Properties predicted by machine learning for real and hypothetical materials

[ML-r²SCAN] NbMgP in Pnma, orthorhombic: resistivity ρ at 300 K = 47 μΩ cm
[ML-r²SCAN] Zr3Zn11 in Immm, orthorhombic: resistivity ρ at 300 K = 42.1 μΩ cm
[ML-r²SCAN] Y2Ni2Cu3 in C2/m, monoclinic: resistivity ρ at 300 K = 20.0 μΩ cm
[ML-r²SCAN] Sr32Sc15Bi5P3S in Cm, monoclinic: resistivity ρ at 300 K = 155 μΩ cm
[ML-PBEsol] PdNbC2 in P-4, tetragonal: resistivity ρ at 300 K = 62 μΩ cm
[ML-r²SCAN] Zr10Ga6N in P-31m, trigonal: resistivity ρ at 300 K = 158 μΩ cm
[ML-PBEsol] Sb3Sn2 in R-3m, rhombohedral: resistivity ρ at 300 K = 17.5 μΩ cm
[ML-PBEsol + SOC] Ca2ZrN3 in P-3m1, trigonal: resistivity ρ at 300 K = 64 μΩ cm
[ML-PBEsol] W5Al2C3 in R-3m: resistivity ρ at 300 K = 38.4 μΩ cm
[ML-r²SCAN] BPtSi in Pnma: resistivity ρ at 300 K = 36.3 μΩ cm
[ML-PBEsol] La3N2Se in Cmcm, orthorhombic: resistivity ρ at 300 K = 77 μΩ cm
[ML-r²SCAN] Sr2Au2Bi in Cmmm, orthorhombic: resistivity ρ at 300 K = 32.6 μΩ cm
[ML-PBEsol] Nb5Tc2 in R-3m, rhombohedral: resistivity ρ at 300 K = 7.8 μΩ cm
[ML-r²SCAN] Sr10Th10O in Immm: resistivity ρ at 300 K = 134 μΩ cm
[ML-r²SCAN] SnNiGe2 in Cmcm, orthorhombic: resistivity ρ at 300 K = 23.0 μΩ cm
[ML-r²SCAN] Mg6Rh2Au in R-3m, rhombohedral: resistivity ρ at 300 K = 14.6 μΩ cm
[ML-r²SCAN] RbY5 in P6/mmm: resistivity ρ at 300 K = 110 μΩ cm
[ML-r²SCAN] SrNi2Ge in P6_3/mmc, hexagonal: resistivity ρ at 300 K = 12.8 μΩ cm
[ML-r²SCAN] Ta5W5Fe2 in P3_2, trigonal: resistivity ρ at 300 K = 36.9 μΩ cm
[ML-r²SCAN] LiZr3N4 in I4/mmm, tetragonal: resistivity ρ at 300 K = 22.9 μΩ cm
[ML-PBEsol] Y2RuSi in P2_1/m, monoclinic: resistivity ρ at 300 K = 88 μΩ cm
[ML-r²SCAN] Pr2IrCu in C2/c, monoclinic: resistivity ρ at 300 K = 61 μΩ cm
[ML-PBEsol] Zr5B3As2 in R-3m, rhombohedral: resistivity ρ at 300 K = 31.7 μΩ cm
[ML-PBEsol + SOC] Ti2TaBi in P4/nmm, tetragonal: resistivity ρ at 300 K = 55 μΩ cm